These calculated values have been blurred a little, so none is exact.

According to approximate r2SCAN with HSE06 band edges, the Schottky barrier height for holes for crystalline Nb3Al on amorphous HfO2 with 2 O/nm² between them (remark: a learned potential made the glass; doubtful) equals 4.20 eV.
Modelling P63/mmc GaS(0001) contacted by P6/mmm ThIr5(0001) (remark: this method failed a lab check: a barrier's change between two metals on one substrate) with approximate r2SCAN+rVV10 with HSE06 band edges, one finds that the Schottky barrier height for holes is about 1.63 eV.
In this work, the Schottky barrier height for holes for Pm-3m NbO(100) on Imma Zn2SnO4(001) [spinel (100)] (remark: this method failed a lab check: a barrier's change between two metals on one substrate) at the approximate r2SCAN+rVV10 with HSE06 band edges level is about 2.98 eV.
Checked the approximate r2SCAN with HSE06 band edges Schottky barrier height for holes for a NiB/ZnS(001) Schottky junction (remark: this method failed its lab check) and got about 1.17 eV.
The approximate r2SCAN+rVV10 with HSE06 band edges data give the Schottky barrier height for holes for P63mc InN(11-20) contacted by Pm-3m RuAl(100) (remark: this method failed a lab check: a barrier's change between two metals on one substrate) as 1.46 eV.
We report the approximate r2SCAN+rVV10 with HSE06 band edges Schottky barrier height for holes for C2/c Al2Ge2O7(100) contacted by Pnma TiSi(110) (remark: this method failed a lab check: a barrier's change between two metals on one substrate) as 4.41 eV.
Evaluating the Schottky barrier height for holes for P63mc GaN(10-10) contacted by I41md NbP(001) (remark: this method failed a lab check: a barrier's change between two metals on one substrate) with approximate r2SCAN+rVV10 with HSE06 band edges gives about 2.0 eV.
The approximate r2SCAN with HSE06 band edges functional places the Schottky barrier height for holes for a WIr/AlGaN2(10-10) Schottky junction (remark: this method failed its lab check) at 3.3 eV.
Note that the approximate r2SCAN+rVV10 with HSE06 band edges Schottky barrier height for holes for R-3c AlF3(11-20) contacted by P21/m HfTe3(001) (remark: this method failed a lab check: a barrier's change between two metals on one substrate) is about 8.61 eV.
We consider P-3m1 Sb2Te(0001) on P21/c SrNb2O6(011) (remark: this method failed a lab check: a barrier's change between two metals on one substrate), for which the approximate r2SCAN+rVV10 with HSE06 band edges Schottky barrier height for holes is about 3.2 eV.
Here the Schottky barrier height for holes for crystalline Ir on amorphous ZrO2 with 2 O/nm² between them (remark: a learned potential made the glass; doubtful) is given by approximate r2SCAN with HSE06 band edges as about 3.0 eV.
The approximate r2SCAN with HSE06 band edges result for the Schottky barrier height for holes of Cd3Ga on amorphous Al2O3 (remark: a learned potential made the glass; doubtful) is about 5.0 eV.
Note on a MoSi2/Si(110) Schottky junction, with interfacial Ir (remark: this method failed its lab check): Schottky barrier height for holes with approximate r2SCAN with HSE06 band edges is 0.55 eV.
